Estimated by a model fitted to DFT

estimated r2SCAN+rVV10 predicts that P6/mmm TiB2(10-11) on R-3m Sb2Te2Se(0001) (remark: this method failed a lab check: work of separation) has an interfacial work of separation of 0.73 J/m^2.
estimated r2SCAN+rVV10 predicts that a Nb2AlC(10-10)/BP(110) stack (remark: this method failed a lab check: work of separation) has an interfacial work of separation of 2.19 J/m^2.
estimated r2SCAN+rVV10 gives Cmce Bi2TeO6(010) on P-4m2 Si3Ge(112) [diamond structure (110)] an interfacial work of separation of 2.9 J/m^2.
estimated r2SCAN+rVV10 gives a TiAl(110)/CrO2(101) stack an interfacial work of separation of 3.92 J/m^2.
estimated r2SCAN+rVV10 predicts that a CrO2(101)/TiH2(101) stack has an interfacial work of separation of 2.74 J/m^2.
estimated r2SCAN+rVV10 predicts that a ZrW2(111)/V3Ge(110) stack has an interfacial work of separation of 5.82 J/m^2.
estimated r2SCAN+rVV10 gives R-3m LiCoO2(10-14) on I-42m Cu2CdSnTe4(001) an interfacial work of separation of 0.51 J/m^2.
estimated r2SCAN+rVV10 predicts that a Mo3B2(110)/ThSe(100) stack has an interfacial work of separation of 3.01 J/m^2.
estimated r2SCAN+rVV10 predicts that a RuAl(110)/Si-terminated A15-structured Mo3Si(110) stack (remark: this method has passed no lab check, and failed one on pairs that react) has an interfacial work of separation of 4.17 J/m^2.
estimated r2SCAN+rVV10 predicts that a MoGe2(001)/AgAuF4(110) stack (remark: this method failed a lab check: work of separation) has an interfacial work of separation of 2.31 J/m^2.
estimated r2SCAN+rVV10 gives Pmmn Cu3Sn(001) on I4/mcm Co2B(101) an interfacial work of separation of 2.89 J/m^2.
estimated r2SCAN+rVV10 predicts that a LiPd(10-10)/ThNi2(10-10) stack has an interfacial work of separation of 3.5 J/m^2.
estimated r2SCAN+rVV10 predicts that P42/mnm MoO2(100) on P21/c Pb2O3(100) (remark: this method failed a lab check: work of separation) has an interfacial work of separation of 0.41 J/m^2.
estimated r2SCAN+rVV10 gives a HfRu(110)/TaSi2(0001) stack an interfacial work of separation of 4.45 J/m^2.
estimated r2SCAN+rVV10 predicts that an YCu5(0001)/InP(100) stack (remark: this method failed a lab check: work of separation) has an interfacial work of separation of 2.63 J/m^2.
estimated r2SCAN+rVV10 gives a SrGa4(112)/CaHBr(001) stack (remark: this method failed a lab check: work of separation) an interfacial work of separation of 0.25 J/m^2.
estimated r2SCAN+rVV10 predicts that a CrB4(101)/Cu2CdSnS4(001) stack (remark: this method failed a lab check: work of separation) has an interfacial work of separation of 1.18 J/m^2.
estimated r2SCAN+rVV10 predicts that Fm-3m YP(100) on R-3m SmSI(0001) (remark: this method failed a lab check: work of separation) has an interfacial work of separation of 0.38 J/m^2.
estimated r2SCAN+rVV10 gives an Ag(001)/rhenium diboride-structured ReB2(10−10) stack (remark: this method has passed no lab check, and failed one on pairs that react) an interfacial work of separation of 2.98 J/m^2.
estimated r2SCAN+rVV10 predicts that P4/nmm Ta2Se(001) on Pm-3n Nb3Au(100) has an interfacial work of separation of 1.63 J/m^2.
estimated r2SCAN+rVV10 predicts that a LaGa2(10-12)/GaSb(100) stack (remark: this method failed a lab check: work of separation) has an interfacial work of separation of 1.97 J/m^2.
estimated r2SCAN+rVV10 predicts that a CoAl(110)/Cu3Al(100) stack has an interfacial work of separation of 3.79 J/m^2.
estimated r2SCAN+rVV10 gives R-3m Bi(0001) on P63/mcm Zr5Si3(10-11) an interfacial work of separation of 1.58 J/m^2.
estimated r2SCAN+rVV10 predicts that Fd-3m LaPt2(110) on P63/mmc Nb2GaC(10-10) has an interfacial work of separation of 2.31 J/m^2.